Machine-learning estimates for possibly hypothetical materials

ML-r2SCAN+rVV10 predicts that CsAgHfTe₃ in P2₁/m has an electron effective mass m* of 0.60 mₑ.

ML-r2SCAN+U predicts that Ca₂BF₆ in P4₂/mnm has an electron effective mass m* of 0.95 mₑ.

ML-r2SCAN+rVV10 predicts that CsAs₂Se₃ in Pnma has an electron effective mass m* of 0.70 mₑ.

ML-r2SCAN+rVV10 predicts that Zr(HPO3)2 in P-3m1 has an electron effective mass m* of 1.09 mₑ.

ML-r2SCAN gives SnNb₂O₆ in Pnma an electron effective mass m* of 2.17 mₑ.

ML-r2SCAN+rVV10 gives Cs₄Ca₂CdAg₂Cl₁₂ in P6₃ an electron effective mass m* of 0.54 mₑ.

ML-r2SCAN predicts that YPO4 in P21/c has an electron effective mass m* of 2.09 mₑ.

ML-r2SCAN gives TlZnAlF₆ in Imma an electron effective mass m* of 1.29 mₑ.

ML-r2SCAN predicts that RbPd(SO4)2 in P-1 has an electron effective mass m* of 6.0 mₑ.

ML-r2SCAN+rVV10 gives Sb₅H₄AlBrO₃P in P2₁/c an electron effective mass m* of 0.66 mₑ.

ML-HSE06 with spin-orbit coupling where it matters, over all directions predicts that KGa₃As₂Se₂ in P-4m2 has an electron effective mass m* of 0.148 mₑ.

ML-r2SCAN gives H25C23BrN10O5 in P1 an electron effective mass m* of 12.4 mₑ.

ML-r2SCAN+U predicts that K₂MnNb₄O₁₂ in P2₁/c has an electron effective mass m* of 4.3 mₑ.

ML-r2SCAN+rVV10 gives CuCrP₂Te₆ in C2 an electron effective mass m* of 0.70 mₑ.

ML-r2SCAN+rVV10 predicts that Sr₃AlZn₃As₃P₂ in Cc has an electron effective mass m* of 0.35 mₑ.

ML-HSE06 with spin-orbit coupling where it matters, over all directions predicts that La₆ErTi₃P₅O₂₉ in Pmc2₁ has an electron effective mass m* of 9.3 mₑ.

ML-r2SCAN predicts that Cs₂LiAgH₆ in P-3m1 has an electron effective mass m* of 0.66 mₑ.

ML-r2SCAN predicts that La₃AgO₅ in P-1 has an electron effective mass m* of 1.13 mₑ.

ML-r2SCAN predicts that Li₂Sr(SO₄)₂ in P2₁/c has an electron effective mass m* of 0.60 mₑ.

ML-r2SCAN gives YTiF7 in P21/c an electron effective mass m* of 18.1 mₑ.

ML-r2SCAN gives (NH₄)₂B₁₂H₁₂ in Fm-3 an electron effective mass m* of 0.95 mₑ.

ML-r2SCAN gives Na₂TiSb₂S₆ in C2/m an electron effective mass m* of 3.7 mₑ.

ML-r2SCAN+U gives ClScO₃ in C2/c an electron effective mass m* of 1.66 mₑ.

ML-r2SCAN+U predicts that UTiAg9Pd3F25 in P21 has an electron effective mass m* of 32 mₑ.